Approximate values: calculated results with some random noise added.

The approximate r2SCAN+rVV10 with HSE06 band edges data give the valence band lineup (FeSi measured from Li3NbO4) for lithium orthoniobate (110) covered by iron monosilicide (110) as about 3.2 eV.
Method: approximate r²SCAN; property: energy of segregation to the interface from within GaSb; structure: the InAs/GaSb(001) heterojunction with an interfacial Mn_Ga defect (areal density 1.33 × 10¹⁴ cm⁻²); value: about 0.0 eV.
The association energy (energy cost of separating the pair) for Li_Mg′ + Vac_O^{×} -> (Li_Mg–Vac_O)′ that approximate r²SCAN assigns to lithium incorporated on the magnesium sublattice complexed with an oxygen vacancy defect (Li_Mg–Vac_O) in magnesia (Fm-3m) is -0.3 eV.
Approximate HSE | Bi on Si's site next to interstitial Si in diamond cubic Si (Fd-3m) | association energy (energy cost of separating the pair) for neutral defects | 0.20 eV
Result for Vac_Ir-mediated Re_Ir diffusion in iridium (Fm-3m, fcc), approximate r²SCAN level, Qd: about 5.1 eV.
